Estimates, from a fitted model

The ML-estimated thermal conductivity of Cd8Sn3Ge is 27.9 W/(m K).